Estimated by a model fitted to DFT

According to surrogate HSE06, a nearest-neighbor pair of a K_i interstitial and a potassium atom at an interstitial site in zinc-blende GaAs (remark: shallow levels aren't counted) has an energy of the +2/0 transition below the conduction band bottom of 0.04 eV.
At the ML-predicted HSE06 level, the 1NN complex of the K interstitial with the V_Zr defect in HfZrO4 (space group Pc) (an ordered alloy) (remark: shallow levels aren't counted) shows a transition level below conduction band (0/-1) of 4.11 eV.
At the ML-HSE06 level, Ba substituting for Hf as a nearest neighbour of the N_i defect in monoclinic HfO2 (remark: shallow levels aren't counted) shows a depth of the -3/-5 level below the CBM of 1.52 eV.
At the surrogate HSE06 level, Li on Al's site next to interstitial Mn in α-Al2O3 (remark: shallow levels aren't counted) shows a CBM-referenced depth of ε(0/-1) of 3.54 eV.